Estimated by a model fitted to DFT

* bixbyite Sc2O3, one H atom in an interstitial position as a nearest neighbour of W occupying one Sc site: ML-HSE06 defect-pair binding energy for W_Sc(+2) + H_i(-1) → W_Sc–H_i(+1) 1.73 eV